Approximate values: calculated results with some random noise added.

Evaluating the pairing energy (positive if bound) for Ga$_{\mathrm{Zr}}$[0] + Ti$_{\mathrm{Zr}}$[0] → (Ga$_{\mathrm{Zr}}$-Ti$_{\mathrm{Zr}}$)[0] for the Ti$_{\mathrm{Zr}}$–Ga$_{\mathrm{Zr}}$ pair in baddeleyite (ZrO$_{2}$) with approximate PBE0 gives -0.09 eV.
Next is the O$_{\mathrm{i}}$–S$_{\mathrm{O}}$ pair in α-quartz SiO$_{2}$, where approximate DFT (r2SCAN) puts the pairing energy (positive if bound) for S$_{\mathrm{O}}$[0] + O$_{\mathrm{i}}$[0] → (S$_{\mathrm{O}}$-O$_{\mathrm{i}}$)[0] at about 3.10 eV.
The approximate hybrid DFT (HSE06) pairing energy (positive if bound) for Fermi level in the middle of the gap for the Ti$_{\mathrm{Hf}}$–Mg$_{\mathrm{Hf}}$ pair in ordered Hf$_{0.5}$Zr$_{0.5}$O$_{2}$ (Pc, #7, an ordered alloy) is about 0.0 eV.
The pairing energy (positive if bound) for Fermi level at the conduction band minimum for the H$_{\mathrm{i}}$–C$_{\mathrm{As}}$ pair in cubic GaAs, according to approximate hybrid DFT (HSE06), is about 0.95 eV.
The value we adopt for the approximate DFT (r2SCAN) pairing energy (positive if bound) for Al$_{\mathrm{Hf}}$[0] + H$_{\mathrm{i}}$[+] → (Al$_{\mathrm{Hf}}$-H$_{\mathrm{i}}$)[+] of the H$_{\mathrm{i}}$–Al$_{\mathrm{Hf}}$ pair in ordered Hf$_{0.5}$Zr$_{0.5}$O$_{2}$ (Pc, #7, an ordered alloy) is about 0.3 eV.
For the pairing energy (positive if bound) for Al$_{\mathrm{Zr}}$[0] + Sc$_{\mathrm{Hf}}$[0] → (Al$_{\mathrm{Zr}}$-Sc$_{\mathrm{Hf}}$)[0] for the Sc$_{\mathrm{Hf}}$–Al$_{\mathrm{Zr}}$ pair in ordered Hf$_{0.5}$Zr$_{0.5}$O$_{2}$ (Pc, #7, an ordered alloy) (remark: the host may rearrange around Al_Zr–Sc_Hf(0); Al_Zr–Sc_Hf can rearrange into a lower defect), the approximate PBE0 value is 1.30 eV.
Here the pairing energy (positive if bound) for Fermi level at the valence band maximum for C on N's site next to Li on Ga's site in wurtzite GaN (P63mc) (remark: C_N–Li_Ga(+5) can rearrange into a lower defect; C_N–Li_Ga(+5) may not be converged; C_N–Li_Ga can rearrange into a lower defect; the host may rearrange around C_N(+3)) is given by approximate hybrid DFT (HSE06) as 6.1 eV.
Method: approximate PBE0; property: pairing energy (positive if bound) for Ge$_{\mathrm{Si}}$[0] + Li$_{\mathrm{i}}$[-] → (Ge$_{\mathrm{Si}}$-Li$_{\mathrm{i}}$)[-]; structure: the Li$_{\mathrm{i}}$–Ge$_{\mathrm{Si}}$ pair in α-quartz SiO$_{2}$ (remark: the host may rearrange around Li_i(-1)); value: 2.91 eV.
For the pairing energy (positive if bound) for Fermi level at the valence band maximum of the Cu$_{\mathrm{i}}$–Ga$_{\mathrm{Si}}$ pair in α-quartz SiO$_{2}$ (P3$_{2}$21, #154), approximate hybrid DFT (HSE06) yields about 1.23 eV.
In the approximate hybrid DFT (HSE06) description of the Ti$_{\mathrm{Ga}}$–S$_{\mathrm{O}}$ pair in β-Ga$_{2}$O$_{3}$ (C2/m, #12) (remark: S_O–Ti_Ga(+5) may not be converged; S_O(+4) may not be converged; the host may rearrange around S_O(+4)), the pairing energy (positive if bound) for S$_{\mathrm{O}}$[4+] + Ti$_{\mathrm{Ga}}$[+] → (S$_{\mathrm{O}}$-Ti$_{\mathrm{Ga}}$)[5+] is -1.6 eV.
The entry for the N$_{\mathrm{O}}$–C$_{\mathrm{O}}$ pair in baddeleyite-type HfO$_{2}$ (remark: the host may rearrange around C_O–N_O(+5); the host may rearrange around C_O(+6); C_O(+6) may not be converged; a level of C_O–N_O may be missing) records the approximate hybrid DFT (HSE06) pairing energy (positive if bound) for C$_{\mathrm{O}}$[6+] + N$_{\mathrm{O}}$[-] → (C$_{\mathrm{O}}$-N$_{\mathrm{O}}$)[5+] as about 3.03 eV.
The pairing energy (positive if bound) for Al$_{\mathrm{Zr}}$[-] + V$_{\mathrm{O}}$[0] → (Al$_{\mathrm{Zr}}$-V$_{\mathrm{O}}$)[-] for the V$_{\mathrm{O}}$–Al$_{\mathrm{Zr}}$ pair in ordered Hf$_{0.5}$Zr$_{0.5}$O$_{2}$ (Pc, #7, an ordered alloy), according to approximate hybrid DFT (HSE06), is about 0.28 eV.
Going by approximate hybrid DFT (HSE06), the pairing energy (positive if bound) for Fermi level in the middle of the gap for the Mg$_{\mathrm{B}}$–C$_{\mathrm{B}}$ pair in c-BN should be 1.14 eV.
Note that the approximate PBE0 pairing energy (positive if bound) for C$_{\mathrm{O}}$[6+] + N$_{\mathrm{O}}$[-] → (C$_{\mathrm{O}}$-N$_{\mathrm{O}}$)[5+] for C on O's site next to N on O's site in monoclinic ZrO2 (P21/c) (remark: C_O(+6) may not be converged; a level of C_O–N_O may be missing) is 3.23 eV.
The approximate hybrid DFT (HSE06) prediction for the pairing energy (positive if bound) for Hf$_{\mathrm{Y}}$[+] + H$_{\mathrm{i}}$[-] → (Hf$_{\mathrm{Y}}$-H$_{\mathrm{i}}$)[0] of the H$_{\mathrm{i}}$–Hf$_{\mathrm{Y}}$ pair in C-type Y$_{2}$O$_{3}$ is about -0.1 eV.
Evaluating the pairing energy (positive if bound) for Nb$_{\mathrm{Hf}}$[-] + H$_{\mathrm{i}}$[-] → (Nb$_{\mathrm{Hf}}$-H$_{\mathrm{i}}$)[2-] for the H$_{\mathrm{i}}$–Nb$_{\mathrm{Hf}}$ pair in m-HfO$_{2}$ with approximate hybrid DFT (HSE06) gives 0.06 eV.
Using approximate hybrid DFT (HSE06), we find that the pairing energy (positive if bound) for Al$_{\mathrm{Hf}}$[-] + Ti$_{\mathrm{Hf}}$[-] → (Al$_{\mathrm{Hf}}$-Ti$_{\mathrm{Hf}}$)[2-] for Al on Hf's site next to Ti on Hf's site in HfZrO4 (Pc, an ordered alloy) (remark: Al_Hf–Ti_Hf can rearrange into a lower defect) is 0.21 eV.
